Values estimated by a neural network for known or invented materials (not simulated directly):

Q: What does ML-r²SCAN give for InNaSe2 [R-3m] (remark: without LO-TO splitting)?
A: The maximum zone-center phonon frequency (no LO-TO splitting) is 207 cm⁻¹.

Q: What does ML-HSE give for calcium molybdate (CaMoO4) [I4_1/a] (remark: without LO-TO splitting)?
A: The maximum zone-center phonon frequency (no LO-TO splitting) is 935 cm⁻¹.

Task: estimate the ML-r2SCANh result for SiSbAs [R32] (remark: without LO-TO splitting).
Answer: maximum zone-center phonon frequency (no LO-TO splitting) 421 cm⁻¹

Task: estimate the ML-r2SCAN+U result for Zn2SiO4 [Pnma] (remark: without LO-TO splitting).
Answer: maximum zone-center phonon frequency (no LO-TO splitting) 997 cm⁻¹

Q: What does ML-r2SCAN+U give for InCoTeO6 [P312] (remark: without LO-TO splitting)?
A: The maximum zone-center phonon frequency (no LO-TO splitting) is 742 cm⁻¹.

Task: estimate the ML-r²SCAN result for HfTlKO3 [C2/c] (remark: without LO-TO splitting).
Answer: maximum zone-center phonon frequency (no LO-TO splitting) 734 cm⁻¹

Task: estimate the ML-r2SCAN+rVV10 result for Ga2SrSe2S2 [Cccm] (remark: without LO-TO splitting).
Answer: maximum zone-center phonon frequency (no LO-TO splitting) 375 cm⁻¹

Task: estimate the ML-r²SCAN result for TaLu3O7 [C222_1] (remark: without LO-TO splitting).
Answer: maximum zone-center phonon frequency (no LO-TO splitting) 902 cm⁻¹

Q: What does ML-r²SCAN give for AlAgGeS4 [I-4] (remark: without LO-TO splitting)?
A: The maximum zone-center phonon frequency (no LO-TO splitting) is 448 cm⁻¹.

Task: estimate the ML-r2SCAN+rVV10 result for Mn2NI [R-3m] (remark: without LO-TO splitting).
Answer: maximum zone-center phonon frequency (no LO-TO splitting) 546 cm⁻¹

Task: estimate the ML-r²SCAN result for ordered NaIn2.625Ga0.375Te0.625Se4.375 [P-1] (remark: without LO-TO splitting).
Answer: maximum zone-center phonon frequency (no LO-TO splitting) 263 cm⁻¹

Q: What does ML-r2SCAN+rVV10 give for thorium(IV) phosphide (Th3P4) [I-43d] (remark: without LO-TO splitting)?
A: The maximum zone-center phonon frequency (no LO-TO splitting) is 301 cm⁻¹.

Q: What does ML-r2SCAN+rVV10 give for ZrP2S6 [P4_2/m] (remark: without LO-TO splitting)?
A: The maximum zone-center phonon frequency (no LO-TO splitting) is 627 cm⁻¹.

Task: estimate the ML-r²SCAN result for Mg3S2O10H2 [P-1] (remark: without LO-TO splitting).
Answer: maximum zone-center phonon frequency (no LO-TO splitting) 3775 cm⁻¹

Q: What does ML-r²SCAN give for Pd3In2Zn7Al8Mn2 [P4/mmm] (remark: without LO-TO splitting)?
A: The maximum zone-center phonon frequency (no LO-TO splitting) is 352 cm⁻¹.

Q: What does ML-r2SCAN+U give for K3V(O2)4 [I-42m] (remark: without LO-TO splitting)?
A: The maximum zone-center phonon frequency (no LO-TO splitting) is 951 cm⁻¹.

Task: estimate the ML-r²SCAN result for Ra(O2)2 [P21/c] (remark: without LO-TO splitting).
Answer: maximum zone-center phonon frequency (no LO-TO splitting) 1263 cm⁻¹

Task: estimate the ML-r²SCAN result for Ba2HgC6O6N6 [R-3] (remark: without LO-TO splitting).
Answer: maximum zone-center phonon frequency (no LO-TO splitting) 1669 cm⁻¹

Task: estimate the ML-r²SCAN result for Al2SrAs2O7 [R-3] (remark: without LO-TO splitting).
Answer: maximum zone-center phonon frequency (no LO-TO splitting) 1007 cm⁻¹

Q: What does ML-r²SCAN give for MgCa3SrC3O11 [R-3] (remark: without LO-TO splitting)?
A: The maximum zone-center phonon frequency (no LO-TO splitting) is 1360 cm⁻¹.

Q: What does ML-r²SCAN give for AlTa3O9 [C2/c] (remark: without LO-TO splitting)?
A: The maximum zone-center phonon frequency (no LO-TO splitting) is 1016 cm⁻¹.

Q: What does ML-r2SCAN+rVV10 give for Na3AcBi2Te6 [P21/c] (remark: without LO-TO splitting)?
A: The maximum zone-center phonon frequency (no LO-TO splitting) is 163 cm⁻¹.

Task: estimate the ML-r²SCAN result for TaTiLaSrO4N2 [P1] (remark: without LO-TO splitting).
Answer: maximum zone-center phonon frequency (no LO-TO splitting) 926 cm⁻¹

Task: estimate the ML-r²SCAN result for ReZr3N6 [Cmc2_1] (remark: without LO-TO splitting).
Answer: maximum zone-center phonon frequency (no LO-TO splitting) 842 cm⁻¹

Q: What does ML-r²SCAN give for ZrMnCd2O6 [P2_12_12_1] (remark: without LO-TO splitting)?
A: The maximum zone-center phonon frequency (no LO-TO splitting) is 743 cm⁻¹.

Task: estimate the ML-r2SCANh result for Sm2BaO4 [Pnma] (remark: without LO-TO splitting).
Answer: maximum zone-center phonon frequency (no LO-TO splitting) 575 cm⁻¹

Task: estimate the ML-r²SCAN result for Ir4BiSc2Lu [R-3m] (remark: without LO-TO splitting).
Answer: maximum zone-center phonon frequency (no LO-TO splitting) 235 cm⁻¹

Task: estimate the ML-r²SCAN result for RuZr2O6 [R32] (remark: without LO-TO splitting).
Answer: maximum zone-center phonon frequency (no LO-TO splitting) 743 cm⁻¹

Task: estimate the ML-r2SCAN+U result for MoFeGdCdO6 [P1] (remark: without LO-TO splitting).
Answer: maximum zone-center phonon frequency (no LO-TO splitting) 724 cm⁻¹

Task: estimate the ML-r2SCAN+U result for MoLiF7 [P2_13] (remark: without LO-TO splitting).
Answer: maximum zone-center phonon frequency (no LO-TO splitting) 775 cm⁻¹

Task: estimate the ML-r²SCAN result for TaScLa2O7 [Fdd2] (remark: without LO-TO splitting).
Answer: maximum zone-center phonon frequency (no LO-TO splitting) 800 cm⁻¹

Task: estimate the ML-r²SCAN result for SrBi2Al2O7 [P1] (remark: without LO-TO splitting).
Answer: maximum zone-center phonon frequency (no LO-TO splitting) 849 cm⁻¹